{"formula": "monoclinic Cs₂Cu₂ThTe₄", "sg": "No. 12", "xc": "ML-r2SCAN+rVV10", "estimated E_g [eV]": 0.6}
{"formula": "rhombohedral BiMgRh₂O₆", "sg": "No. 146", "case": "(101̄0)-oriented surface", "xc": "ML-r2SCAN meta-GGA", "work function [eV]": 5.0}
{"formula": "triclinic Sr₂CeDyMn₂ReO₁₁", "sg": "No. 2", "xc": "ML-HSE06 hybrid DFT", "remark": "4f levels left out", "estimated E_g [eV]": 1.4}
{"formula": "a-YTaSiON (13.1 at.% Y, 12.8 at.% Ta, 11.6 at.% Si, 37.5 at.% O and 25 at.% N)", "xc": "ML-r2SCAN meta-GGA", "remark": "a learned potential made the glass", "ΔE_form [eV/atom]": -2.4}